Estimates, from a fitted model

# ML-estimated volume per atom [Å³/atom]; ML-estimated Debye characteristic temperature [kelvins]; ML-estimated formation enthalpy per atom [eV/atom]; ML-estimated hardness [gigapascals]
Nd₂Ga₁₅Ru₃: 17.62 302 -0.47 4.37
C₇.₉₈P₀.₀₂H₇IO₂Ru: 13.02 221 -0.15 2.08
Sc₂Nb₃C₄ [No. 62]: 12.70 598 -0.8 14.0
BaTiTeO6: 14.86 370 -2.5 4.86
BaPClO₃: 17.10 313 -3.0 2.20
PdH₆C₄Te₅: 18.62 160 0.18 1.76
CsV₂Br₃O₁₃ [No. 46]: 16.38 246 -0.9 2.31
K₃Mg₂PtO₆ [No. 12]: 13.53 409 -1.9 4.95
Nd₂Mg₃Cu₉P₇: 15.61 346 -0.62 4.85
Gd₂YIO₄: 18.05 290 -3.5 4.86
K₂RbTbF₆: 19.56 267 -3.5 1.17
LiMn5Ge2P3O18: 11.66 509 -2.3 6.1
Na₃Eu₂Br₉: 31.7 143 -1.9 0.74
SrNaIn: 33.8 190 -0.31 1.47
FeC₄F₆ [No. 2]: 13.53 242 -1.3 2.04
Hf₀.₆Zr₀.₄As: 19.63 322 -1.2 5.7
Sr₂Fe₃BiS₈: 22.0 260 -1.0 2.32
KMo₂As₃S₁₂: 23.8 211 -0.46 1.19
K₄Ta₅CuClO₁₅: 14.72 367 -2.7 7.2
La₂Zn₂Si₂O₉: 12.91 448 -3.1 7.1
I₁₁HC₆: 30.7 120 0.38 1.36
MnCoF4: 12.37 412 -2.6 2.86
SrVSO₅F: 12.82 407 -2.6 4.23
AgOSN: 16.37 173 -0.09 1.33